monoclinic CoCu₂Te₆ (C2/m) was studied in ML-r2SCAN meta-GGA, where its elastic constant (C66) equals 20.5 GPa. Within ML-r2SCAN+rVV10, tetragonal Co₂RuAl₂Te (P4/nmm) is found to have a size of the spin polarisation at Fermi level of 0.9 %.